Approximate values from a learned model for known or invented materials (not first-principles results)

Formula; Symmetry; System; Method; γ_surf [J/m2]
Pt3Sn2; Pnma; (001) surface; ML-DFT-r2SCAN; 1.01
Cs3NaZn2F8; P-3m1, trigonal; (0001) facet; ML-DFT-r2SCAN; 0.24
VWReB6; R-3m, rhombohedral; (11-26) facet; ML-DFT-r2SCAN; 2.83
PbMg2HfO6; R3; (2-1-13) surface; ML-DFT-r2SCAN; 1.40
CoReSi4; P21/m; (102) surface; ML-DFT-r2SCAN; 1.78
SrCaSn2Te4; P2/m, monoclinic; (101) facet; ML-r²SCAN+rVV10; 0.39
InSn2Cl5; I4/mcm, tetragonal; (310) facet; ML-r²SCAN+rVV10; 0.23
RaV4S8; R3m, rhombohedral; (10-11) facet; ML-DFT-r2SCAN; 0.34